Properties predicted by machine learning (not first-principles results).

ML-r2SCAN+rVV10 run on rock salt-type KCl (110)/Pb (001) interface (remark: this method failed a lab check) finished: W_sep = 0.22 J/m²
ML-r2SCAN+rVV10 run on rutile-type RuO2 (101)/Pb (111) interface (remark: this method failed a lab check) finished: W_sep = 1.19 J/m²
ML-r2SCAN+rVV10 run on V-ended A15-type V3Si (111)/Rh (001) interface (remark: this method failed a lab check) finished: W_sep = 5.57 J/m²
ML-r2SCAN+rVV10 run on orthorhombic perovskite-type LaGaO3 (010)/Ni (111) interface (remark: this method failed a lab check) finished: W_sep = 2.28 J/m²
ML-r2SCAN+rVV10 run on Pt3Sn(111) on Sr-ended SrHfO3(101) (orthorhombic perovskite structure) (remark: this method failed a lab check) finished: W_sep = 1.21 J/m²
ML-r2SCAN+rVV10 run on BN (0001) (layered boron nitride type)/CuAu (101) interface (remark: this method failed a lab check) finished: W_sep = 0.45 J/m²
ML-r2SCAN+rVV10 run on MnP-type NiSi (111)/Ca (111) interface (remark: this method failed a lab check) finished: W_sep = 2.51 J/m²
ML-r2SCAN+rVV10 run on rock salt-type TaC (001)/Ca (111) interface (remark: this method failed a lab check) finished: W_sep = 1.74 J/m²
ML-r2SCAN+rVV10 run on orthorhombic perovskite-type NaTaO3 (120)/NiAl (110) interface (remark: this method failed a lab check) finished: W_sep = 0.80 J/m²
ML-r2SCAN+rVV10 run on rutile-type IrO2 (101)/La (111) interface (remark: this method failed a lab check) finished: W_sep = 4.89 J/m²
ML-r2SCAN+rVV10 run on In(101) on LiNbO3(11−20) (lithium niobate structure) (remark: this method failed a lab check) finished: W_sep = 0.46 J/m²
ML-r2SCAN+rVV10 run on rock salt-type ScN (001)/Cr (110) interface (remark: this method failed a lab check) finished: W_sep = 1.93 J/m²